Rough figures, taken from calculations and perturbed at random.

Applied to a vertical GeS/PdS<sub>2</sub> heterostructure of monolayers, approximate r2SCAN+rVV10 with HSE06 band edges gives the CBO (GeS relative to PdS<sub>2</sub>) as about 0.49 eV.
We report the approximate r²SCAN W<sub>sep</sub> (unrelaxed) for the crystalline Ti<sub>3</sub>MoN<sub>4</sub>/amorphous HfO<sub>2</sub> interface, with 7 interfacial O atoms per nm² (remark: a learned potential made the glass) as 3.91 J m⁻².
According to approximate r²SCAN, the diffusion activation energy Q for vacancy-assisted diffusion of substitutional Cu on Rh sites in elemental rhodium equals about 3.11 eV.
Note that the approximate r2SCAN+rVV10 with HSE06 band edges CBO (PtSeS relative to HfSe<sub>2</sub>) for a vertical PtSeS/HfSe<sub>2</sub> heterostructure of monolayers is about 0.27 eV.
Note that the approximate r2SCAN (Ansatz, relaxing) mean segregation energy ΔE<sub>seg</sub> per point defect for a Σ3(111) grain boundary in Cu with S in hole 3 and its roomy atom taken out and its tight atom taken out, in a 3-fold cell is about -0.27 eV.
Approximate r2SCAN+rVV10 predicts the W<sub>ad</sub> (unrelaxed) for ZrS<sub>2</sub> monolayer in contact with Ru (10-10) (remark: the sheet didn't stay whole) to be about 2.64 J m⁻².
Checked the approximate r²SCAN W<sub>sep</sub> (unrelaxed) for Cr on amorphous Al2O3 (remark: a learned potential made the glass) and got 2.66 J m⁻².
Method: approximate r²SCAN; property: E<sub>seg</sub> (relative to bulk AlN); structure: substitutional S on the N site at the AlN/GaN(0001) interface (areal density 2.85 × 10¹⁴ cm⁻²); value: about -0.67 eV.
Our approximate r²SCAN estimate of the segregation energy at the most favourable site for the Ti(Pb) alloy at 600 K is -0.6 eV.
